Machine-learning estimates, not calculations

When Pt(111) deposited on La₂SiO₅(1̄01) is calculated with estimated r2SCAN+rVV10 (remark: this method failed a lab check: a work of adhesion's change between two substrates), the work of separation (WoS) is 1.2 J m-2.